Rb2Te5 (Fmm2) by ML-r2SCAN + SOC → conduction-band spin splitting Δ_c 17 meV
RbHfS2F (P2_1/m) by ML-r2SCAN + SOC → conduction-band spin splitting Δ_c 0 meV
C18H16N2O4 (P2_1/c) by ML-r2SCAN + SOC → conduction-band spin splitting Δ_c 0 meV
CaAs2O6 (Pbcn) by ML-r2SCAN + SOC → conduction-band spin splitting Δ_c 0 meV
Cs2TlF3 (Cmcm) by ML-r2SCAN + SOC → conduction-band spin splitting Δ_c 0 meV
Al4TiO8 (C2/m) by ML-r2SCAN + SOC → conduction-band spin splitting Δ_c 0 meV
CuAlGeSiP4 (I-4) by ML-r2SCAN + SOC → conduction-band spin splitting Δ_c 0 meV
YAg(SeS4)2 (P1) by ML-r2SCAN + SOC → conduction-band spin splitting Δ_c 5 meV